crystal & symmetry & case & theory & remark & result \\
\hline
WAl$_2$ & Fd$\bar{3}$m & - & ML-r2SCAN meta-GGA & - & unscreened plasma frequency 2.83 eV \\
Li$_5$MgSbSe$_2$ & Imm2 & (130) face & ML-r2SCAN meta-GGA & - & surface energy σ 0.40 J m-2 \\
cubic CuAu$_3$(100)/orthorhombic InS(100) junction & - & - & ML-r2SCAN+rVV10 & this method failed a lab check & ideal work of separation (W$_{sep}$) 1.25 J m-2 \\
La$_2$Pt$_2$O$_7$ & Imma & - & ML-HSE06 hybrid DFT & - & high-frequency relative permittivity 5.85 \\